Surrogate-model predictions

| formula | method | remark | work of separation [J/m²] |
|---|---|---|---|
| Cu(111)/ZrTe(10-11) interface | ML-predicted r2SCAN+rVV10 | - | 2.47 |
| FeNi₃(111)/Ni₃Ge(100) interface | ML-predicted r2SCAN+rVV10 | - | 4.76 |
| Li₂Se(110)/RbTbSe₂(10-14) interface | ML-predicted r2SCAN+rVV10 | - | 0.51 |
| Ni(111) in contact with W₂C(111) (ζ-Fe2N structure) | ML-predicted r2SCAN+rVV10 | this method has passed no lab check, and failed one on pairs that react | 3.82 |
| Be(10-11)/cubic CdS(110) interface | ML-predicted r2SCAN+rVV10 | this method failed a lab check: work of separation | 1.32 |
| OsAl₂(001)/Ca₂SiO₄(100) interface | ML-predicted r2SCAN+rVV10 | - | 1.17 |
| Hf₂N₂S(0001)/tetragonal GeO₂(100) interface | ML-predicted r2SCAN+rVV10 | - | 0.46 |
| Fe(111)/Y₃GaO₆(110) interface | ML-predicted r2SCAN+rVV10 | this method failed a lab check: work of separation | 1.38 |
| WC(11-20)/rhombohedral Ga₂O₃(0001) interface | ML-predicted r2SCAN+rVV10 | this method failed a lab check: work of separation | 2.17 |
| Pd₃Sn(111)/RbNdSe₂(10-14) interface | ML-predicted r2SCAN+rVV10 | this method failed a lab check: work of separation | 0.87 |
| I41/a SrMoO4(112) on R-3m BaTiF6(10-10) | ML-predicted r2SCAN+rVV10 | - | 0.57 |
| C2/m NiPS3(001) on P-4m2 AlInP2(100) [zincblende (110)] | ML-predicted r2SCAN+rVV10 | - | 0.33 |